Estimates, from a fitted model

# ML-estimated formation enthalpy [eV/at.]; ML-estimated Debye temperature [K]; ML-estimated rigidity modulus [GPa]
PrNaCs2Cl6 = -2.49 183 11
Mg7Fe3 = 0.05 396 31
Pr6Si4Ge = -0.82 279 39
SrBr2(H2O)2 = -1.55 239 13
GaRb3Se3 = -1.28 152 8
SiF3 = -3.02 221 8.0
Sc2Dy = -0.10 254 28
cesium ozonide (CsO3) = -0.68 152 6.2
HoCsF4 = -3.96 238 20
PdFeTi2 = -0.41 350 53
PdGe2 = -0.34 257 35
Au5Eu2F21 = -1.94 171 12
CoHf2O5 = -3.14 430 79
Mo5B6 = -0.54 762 210
B2Fe4O9 = -2.02 618 80
Ca4YAg17 = -0.20 217 24
CsAu2 = -0.29 119 13
Co23C6 = 0.08 410 73
Fe2Sm2Si3O11 = -3.02 502 60
SrFCl0.38Br0.62 = -3.49 272 25
Zn0.14Ni0.86O = -1.32 574 90
LaN5Ce3 = -1.65 362 59
Sb2S5O13 = -1.28 228 10
tantalum tetrabromide (TaBr4) = -1.04 127 9